Machine-learning estimates, not calculations

Within ML-predicted r2SCAN+rVV10, Fm-3m SrS(100) on a P63/mmc LaSeF(10-12) substrate is found to have a work of separation of 0.95 J m-2.
P63/mmc MnSb(10-11) on a P63/mmc Ti2GaN(0001) substrate was studied in ML-predicted r2SCAN+rVV10, where its work of separation equals 3.46 J m-2.
Within ML-predicted r2SCAN+rVV10, Pm-3m HoTl(110) on Fd-3m Si(110) (remark: this method failed a lab check: work of separation) is found to have a work of separation of 2.56 J m-2.
Within ML-predicted r2SCAN+rVV10, P63/mmc Ti(10-10) on a P-6m2 ZrTe(11-20) substrate is found to have a work of separation of 2.71 J m-2.
Within ML-predicted r2SCAN+rVV10, Pnma NiSi(111) on Fm-3m NdTe(100) is found to have a work of separation of 2.01 J m-2.
P63/mmc Cd(0001) on I41/amd Sn(100) was studied in ML-predicted r2SCAN+rVV10, where its work of separation equals 0.88 J m-2.
Within ML-predicted r2SCAN+rVV10, P4/mbm Ta3B2(111) on a P63/mmc Tb(10-11) substrate is found to have a work of separation of 3.72 J m-2.
I41md NbP(103) on a Pnma PbCl2(100) substrate was studied in ML-predicted r2SCAN+rVV10 (remark: this method failed a lab check: work of separation), where its work of separation equals 0.55 J m-2.
P4/mmm FeNi(001) on a Pm-3m RuAl(100) substrate was studied in ML-predicted r2SCAN+rVV10, where its work of separation equals 5.27 J m-2.
P4/mbm V3B2(201) on P63/mmc MnSb(10-10) was studied in ML-predicted r2SCAN+rVV10, where its work of separation equals 3.05 J m-2.
Fd-3m ZnAl2O4(110) on a Pnma LaGaO3(100) substrate was studied in ML-predicted r2SCAN+rVV10, where its work of separation equals 3.21 J m-2.
a Ca(111) coating on CaWO4(001) (scheelite type) was studied in ML-predicted r2SCAN+rVV10 (remark: this method failed a lab check: a work of adhesion's change between two substrates), where its work of separation equals 1.27 J m-2.
Within ML-predicted r2SCAN+rVV10, a TiAl(101) coating on LaScO3(100) (orthorhombic perovskite type) (remark: this method failed a lab check: a work of adhesion's change between two substrates) is found to have a work of separation of 1.78 J m-2.
Within ML-predicted r2SCAN+rVV10, I4/mcm Nb5Si3(101) on a Pbcn MgNb2O6(100) substrate (remark: this method failed a lab check: work of separation) is found to have a work of separation of 2.01 J m-2.
Im-3m W(100) on a R32 Ni3Se2(10-11) substrate was studied in ML-predicted r2SCAN+rVV10, where its work of separation equals 3.24 J m-2.
Fm-3m Th(111) on a Fm-3m Cs2GeF6(110) substrate was studied in ML-predicted r2SCAN+rVV10 (remark: this method failed a lab check: work of separation), where its work of separation equals 0.61 J m-2.